1. monoclinic NaLaTe$_2$ in P2/m, neutral V$_\text{Na}$, sodium chemical potential at its upper limit: ML-r2SCAN+rVV10 E$_f$ 2.82 eV